formula, symmetry, case, theory, remark, result
orthorhombic Tb2Co2Ga, Immm, -, ML-DFT (r2SCAN), -, bulk modulus 88 GPa
"non-crystalline Si–Y–O–N (24.5 at.% Si, 12.1 at.% Y, 55.8 at.% O and 7.6 at.% N)", -, -, ML-hybrid DFT (HSE06), a learned potential made the glass, predicted gap with tail states 4.97 eV
"non-crystalline Ga–In–Sn–O (17.1 at.% Ga, 15.9 at.% In, 5.8 at.% Sn and 61.2 at.% O)", -, -, ML-DFT (r2SCAN), a learned potential made the glass, static dielectric constant 14.1
Cs2Tl6HgBi2Br16, Imm2, -, ML-r2SCAN+rVV10, -, formation energy -1.03 eV/atom
hexagonal Ce5Tl3(10-12) slab, P63/m, -, ML-DFT (r2SCAN), -, surface energy 0.86 J/m2
amorphous In29Sn29Ga21Zn21 oxide, -, -, ML-r2SCAN+rVV10, a learned potential made the glass, formation energy -1.78 eV/atom
HgxZn1−xSe (x = 0.1875)/Al0.625Ga0.375As0.1875Sb0.8125 heterojunction on GaAs(001), -, -, ML-HSE06+SOC, this method failed a lab check, electron barrier from the first layer into the second 0.43 eV
cubic ZnSi7Sn8P2, F-43m, -, ML-hybrid DFT (HSE06), -, electronic permittivity 13.8
monoclinic Ca3Sm6SiO14, C2/c, -, ML-DFT (r2SCAN), without LO-TO splitting, highest zone-center phonon frequency 832 cm-1
non-crystalline GeSiS (atomic ratio Ge:Si:S = 13:21:66), -, -, an ML model of a learned potential, -, density 1.85 g/cm³
"non-crystalline P–K–O–N (28.5 at.% P, 10 at.% K, 32 at.% O and 29.5 at.% N)", -, -, ML-r2SCAN+rVV10, a learned potential made the glass, density 2.81 g/cm³
trigonal CaMg5P4, P-3m1, -, ML-DFT (r2SCAN), -, predicted band gap 1.65 eV
orthorhombic BaYSiAu3, Pnnm, -, ML-DFT (r2SCAN), -, phonon-limited resistivity at 300 K 54 μΩ cm
M-LiTa3O8, -, substitutional Mo on the Ta site, ML-hybrid DFT (HSE06), further charges may be stable, transition level above valence band (0/-1) 3.77 eV
tetragonal NaGdCr2O8, I-4m2, at T = 300 K, ML-DFT (r2SCAN), -, isotopically pure lattice thermal conductivity 2.61 W/(m K)
amorphous Si61Al18B12Zr9 oxynitride with 28% N, -, -, ML-DFT (r2SCAN), a learned potential made the glass, static dielectric constant 6.66
SnV2Br6, P2221, -, ML-r2SCAN+D4, -, bulk modulus 16.7 GPa
Ca3Tl3S, P21/m, -, ML-DFT (r2SCAN), -, shear modulus 18.2 GPa
cubic Ra2YRuO6, Fm-3m, -, ML-hybrid DFT (HSE06), -, predicted band gap 2.16 eV
NbB on 3C-SiC(110), -, -, ML-DFT (r2SCAN), -, interface energy 2.79 J/m²
monoclinic Ba4Fe8Cu3Pt2, P21/m, "neutral Ba vacancy, in the barium-rich limit", ML-DFT (r2SCAN), -, formation energy 1.97 eV
Ba4Pd5Cu2, P2/m, -, ML-DFT (r2SCAN), -, phonon-limited resistivity at 300 K 30.1 μΩ cm
monoclinic Sm2Sn6Pb3I24, Cc, -, ML-r2SCAN+rVV10, -, formation energy -0.82 eV/atom
hexagonal pentatitanium trisilicide (10-10) contact to monoclinic zinc metavanadate (10-1), -, -, ML-r2SCAN+rVV10 with HSE06 band edges, this method failed a lab check, electron barrier 0.47 eV